cubic LaRh2(110)/fcc Au(110) junction
functional: ML-r2SCAN+rVV10
minimum interfacial distance: 2.65 Å